1. Ca₂CoAlO₅ (P2₁/c): ML-r2SCAN vibrational contribution to the free energy at 1000 K -202 meV per atom
2. tetragonal ErOF (erbium oxide fluoride) (P4/nmm, No. 129), chlorine substitutional on oxygen: ML-HSE06 (remark: further charges may be stable; 4f levels left out) (+/0) level's depth below the conduction band minimum 0.8 eV
3. tetragonal PdK$_{2}$Br$_{4}$F$_{2}$ (I4/mmm, No. 139): ML-r2SCAN ab-plane effective electron mass 0.5 m₀
4. rhombohedral ZrCaAs$_{2}$ (R$\bar{3}$m, No. 166): ML-r2SCAN λ at the reflectance dip 469 nm